| Compound | Space group | Case | Functional | Ionisation energy [eV] |
|---|---|---|---|---|
| Ca<sub>3</sub>PtP<sub>2</sub>(211) surface | Pnma | from the bulk band edges | ML-HSE06 | 3.3 |
| Sr<sub>2</sub>Al<sub>2</sub>O<sub>5</sub>(001) surface | Pbca | from the bulk band edges | ML-HSE06 | 6.3 |